Estimates for ideal, clean interfaces

1. β-Co(100)/Sr<sub>2</sub>SnS<sub>4</sub>(010) stack: ML-estimated r2SCAN+rVV10 (remark: this method failed a lab check: work of separation) work of separation 1.36 J/m²
2. Fd-3m LaMg2(100) on P-4m2 CdZnTe2(001) [zincblende (100)]: ML-estimated r2SCAN+rVV10 (remark: this method failed a lab check: work of separation) work of separation 1.81 J/m²
3. Pd<sub>3</sub>Sn(100)/BeO(10-10) stack: ML-estimated r2SCAN+rVV10 (remark: this method failed a lab check: work of separation) work of separation 1.19 J/m²
4. YPt<sub>2</sub>(110)/LuRh<sub>2</sub>(110) stack: ML-estimated r2SCAN+rVV10 work of separation 4.28 J/m²
5. I4/mmm TiGa3(101) on P63/mmc V2AlC(0001): ML-estimated r2SCAN+rVV10 work of separation 4.13 J/m²
6. Rh<sub>2</sub>S<sub>3</sub>(001)/LaYO<sub>3</sub>(100) stack: ML-estimated r2SCAN+rVV10 work of separation 1.55 J/m²
7. XeF<sub>2</sub>(101)/SrO(100) stack: ML-estimated r2SCAN+rVV10 work of separation 0.48 J/m²
8. Cr<sub>5</sub>B<sub>3</sub>(112)/Li<sub>3</sub>N(11-20) stack: ML-estimated r2SCAN+rVV10 (remark: this method failed a lab check: work of separation) work of separation 3.25 J/m²
9. Im-3m Cr(100) on Fdd2 Sr3As4(110): ML-estimated r2SCAN+rVV10 (remark: this method failed a lab check: work of separation) work of separation 2.17 J/m²
10. Tc(0001)/LaTe(100) stack: ML-estimated r2SCAN+rVV10 work of separation 2.07 J/m²
11. P21/m Nb2Se3(10-1) on Fm-3m Co2MnGa(110): ML-estimated r2SCAN+rVV10 work of separation 1.41 J/m²
12. Ti-terminated Ti<sub>5</sub>Si<sub>3</sub>(10−11) with a Pd(111) overlayer: ML-estimated r2SCAN+rVV10 (remark: this method has passed no lab check, and failed one on pairs that react) work of separation 4.63 J/m²
13. As<sub>2</sub>S<sub>3</sub>(010)/MnO<sub>2</sub>(100) stack: ML-estimated r2SCAN+rVV10 work of separation 0.54 J/m²
14. NdS(100)/As<sub>2</sub>Te<sub>3</sub>(100) stack: ML-estimated r2SCAN+rVV10 (remark: this method failed a lab check: work of separation) work of separation 0.63 J/m²
15. P63/mmc Cd(10-11) on Fm-3m SnTe(110): ML-estimated r2SCAN+rVV10 (remark: this method failed a lab check: work of separation) work of separation 0.72 J/m²
16. V<sub>2</sub>AlC(0001)/RbBr(100) stack: ML-estimated r2SCAN+rVV10 (remark: this method failed a lab check: work of separation) work of separation 0.52 J/m²
17. Pm-3m TiRe(110) on Im-3 CoSb3(110): ML-estimated r2SCAN+rVV10 (remark: this method failed a lab check: work of separation) work of separation 3.5 J/m²
18. YSb(100)/MnO(100) stack: ML-estimated r2SCAN+rVV10 (remark: this method failed a lab check: work of separation) work of separation 1.14 J/m²
19. ZnSiN<sub>2</sub>(100)/CaZn<sub>2</sub>As<sub>2</sub>(10-11) stack: ML-estimated r2SCAN+rVV10 work of separation 1.1 J/m²
20. TaB<sub>2</sub>(10-12)/Ca<sub>4</sub>Al<sub>6</sub>O<sub>13</sub>(100) stack: ML-estimated r2SCAN+rVV10 (remark: this method failed a lab check: work of separation) work of separation 1.8 J/m²
21. Fm-3m Ir(111) on P63/mmc YSF(10-10): ML-estimated r2SCAN+rVV10 (remark: this method failed a lab check: work of separation) work of separation 1.39 J/m²
22. I4/mmm MoSi2(101) on P63/mmc Hf(10-10): ML-estimated r2SCAN+rVV10 work of separation 4.07 J/m²
23. VB(010)/RbSmO<sub>2</sub>(10-14) stack: ML-estimated r2SCAN+rVV10 (remark: this method failed a lab check: work of separation) work of separation 1.43 J/m²
24. Ag(111)/LuNbO<sub>4</sub>(110) stack: ML-estimated r2SCAN+rVV10 (remark: this method failed a lab check: work of separation) work of separation 0.78 J/m²
25. BPO<sub>4</sub>(100)/YBO<sub>3</sub>(100) stack: ML-estimated r2SCAN+rVV10 work of separation 0.85 J/m²
26. rock-salt NbN(100)/ZnSe(100) stack: ML-estimated r2SCAN+rVV10 (remark: this method failed a lab check: work of separation) work of separation 0.86 J/m²
27. Pt<sub>2</sub>Ge<sub>3</sub>(100)/Y<sub>5</sub>Ge<sub>3</sub>(10-10) stack: ML-estimated r2SCAN+rVV10 work of separation 3.3 J/m²
28. HgIn(11-20)/CuAu(001) stack: ML-estimated r2SCAN+rVV10 work of separation 2.29 J/m²
29. I4/mmm Sr3Ti2O7(001) on Pnma CaSnO3(010): ML-estimated r2SCAN+rVV10 work of separation 2.8 J/m²
30. Sr<sub>3</sub>V<sub>2</sub>O<sub>8</sub>(0001)/Te<sub>2</sub>O<sub>5</sub>(10-1) stack: ML-estimated r2SCAN+rVV10 work of separation 0.71 J/m²
31. Hf<sub>2</sub>S(0001)/PbSe(100) stack: ML-estimated r2SCAN+rVV10 (remark: this method failed a lab check: work of separation) work of separation 2.74 J/m²
32. Dy(0001)/TiAl<sub>3</sub>(101) stack: ML-estimated r2SCAN+rVV10 work of separation 2.86 J/m²